Machine-learning estimates:

crystal	symmetry	functional	static relative permittivity
triclinic TaSnInO6	P1, no. 1	ML-r²SCAN0	16.5